Compound  Symmetry  System  Functional  Lattice thermal conductivity without isotope scattering [W/mK]
Zn2TiGeO6  R3, no. 146  at 300 K  ML-DFT-r2SCAN  4.8